These calculated values have been blurred a little, so none is exact

| Crystal | Symmetry | Case | Theory | Remark | Result |
|---|---|---|---|---|---|
| monoclinic HfO2 | P2_1/c, monoclinic | complex of a niobium atom occupying a hafnium lattice site and a carbon atom occupying an oxygen lattice site | approximate HSE06 hybrid DFT | - | binding energy (positive if they attract) (C_O(+3) + Nb_Hf(+1) → C_O–Nb_Hf(+4)) -0.45 eV |
| HfZrO4 | Pc, monoclinic | complex of a strontium atom occupying a hafnium lattice site and an aluminum atom occupying a zirconium lattice site, long-range-ordered alloy | approximate HSE06 hybrid DFT | the host may rearrange around Al_Zr–Sr_Hf(-1) | binding energy (positive if they attract) (Al_Zr(-1) + Sr_Hf(0) → Al_Zr–Sr_Hf(-1)) 1.11 eV |